Learned estimates of DFT results for possibly hypothetical materials

ML-r2SCAN+rVV10 gives I-42m V3S(110) on Pmn21 Cu3PSe4(110) (remark: this method failed a lab check) a work of separation W_sep of 2.04 J/m².
ML-r2SCAN+rVV10 gives Ba3V2O8(0001) on top of BaSnO3(100), lattice match 4 (remark: this method failed a lab check) a work of separation W_sep of 1.05 J/m².
ML-r2SCAN+rVV10 gives NiSi(001) on top of Ag(111) (remark: this method failed a lab check) a work of separation W_sep of 2.27 J/m².
ML-r2SCAN+rVV10 predicts that Fd-3m ZnGa2O4(100) on P63/mmc BSn(10-11) (remark: this method failed a lab check) has a work of separation W_sep of 2.08 J/m².
ML-r2SCAN+rVV10 predicts that I-42d CdSnAs2(101) on F-43m BeSe(110), fit 2 (remark: this method failed a lab check) has a work of separation W_sep of 0.25 J/m².
ML-r2SCAN+rVV10 gives hexagonal CdS(11-20) on top of AlB2(0001) (remark: this method failed a lab check) a work of separation W_sep of 1.04 J/m².
ML-r2SCAN+rVV10 gives KBr(110) on top of Sb(0001) (remark: this method failed a lab check) a work of separation W_sep of 0.24 J/m².
ML-r2SCAN+rVV10 gives HfB2(10-11) on top of NaBr(100) (remark: this method failed a lab check) a work of separation W_sep of 0.50 J/m².
ML-r2SCAN+rVV10 gives InTe(110) on top of Sm2O2S(0001) (remark: this method failed a lab check) a work of separation W_sep of 0.44 J/m².
ML-r2SCAN+rVV10 predicts that P4/mbm RbAlF4(100) on Im-3m W(100) (remark: this method failed a lab check) has a work of separation W_sep of 0.87 J/m².
ML-r2SCAN+rVV10 predicts that c-BN(110) on top of SrTiN2(001), lattice match 2 (remark: this method failed a lab check) has a work of separation W_sep of 0.52 J/m².
ML-r2SCAN+rVV10 gives In(101) on top of PbTe(100) (remark: this method failed a lab check) a work of separation W_sep of 0.57 J/m².